Properties predicted by machine learning for known or invented materials:

Formula & Symmetry & System & Functional & Site-exchange energy for two neighboring atoms [eV] \\
\hline
SnIrO4 & Cmmm & Ir and Sn on each other's sites, charge: 0 & ML-r²SCAN & 0.07 \\
RaAgP$_3$S$_9$ & P2$_1$2$_1$2$_1$ & one silver and one radium atom with their lattice sites swapped, charge: 0 & ML-r²SCAN & 1.10 \\
CrTiV$_2$O$_6$ & R3 & one vanadium and one titanium atom with their lattice sites swapped, charge: 0 & ML-r²SCAN+U & 0.46 \\
BaHfGe$_3$O$_9$ & P-6c2 & one germanium and one hafnium atom with their lattice sites swapped, charge: 0 & ML-r²SCAN & 1.48 \\
L12 Fe$_3$Ge & - & one iron and one germanium atom with their lattice sites swapped, charge: 0 & ML-r²SCAN & 1.84 \\
GaGe2 & Pnnm & Ge and Ga on each other's sites, charge: 0 & ML-r²SCAN & 0.46 \\
Ba$_4$Y$_3$H$_6$RuO$_8$ & P2$_1$/c & one yttrium and one ruthenium atom with their lattice sites swapped, charge: 0 & ML-r²SCAN & 2.58 \\
yttrium phosphide & Fm-3m & one phosphorus and one yttrium atom with their lattice sites swapped, charge: 0 & ML-r²SCAN & 10.48 \\
ZrPdP8 & P-31c & Zr and Pd on each other's sites, charge: 0 & ML-r²SCAN & 2.45 \\
LaSiAl3 & I4mm & Al and Si on each other's sites, charge: 0 & ML-r²SCAN & 0.43 \\
Nb$_2$P$_4$O$_{15}$ & P-1 & one phosphorus and one oxygen atom with their lattice sites swapped, charge: 0 & ML-r²SCAN & 8.32 \\
SrCaInBi$_2$ & Cmc2$_1$ & one calcium and one strontium atom with their lattice sites swapped, charge: 0 & ML-r²SCAN+rVV10 & 0.13 \\
germanium ditelluride & P2$_1$/c & one tellurium and one germanium atom with their lattice sites swapped, charge: 0 & ML-r²SCAN+rVV10 & 1.85 \\
Ta$_6$GeBi & P-1 & one bismuth and one tantalum atom with their lattice sites swapped, charge: 0 & ML-r²SCAN+rVV10 & 1.96 \\
Mn$_2$FeOsO$_6$ & R3 & one iron and one manganese atom with their lattice sites swapped, charge: 0 & ML-r²SCAN & 0.33 \\
HfAl & P213 & Hf and Al on each other's sites, charge: 0 & ML-r²SCAN & 2.04 \\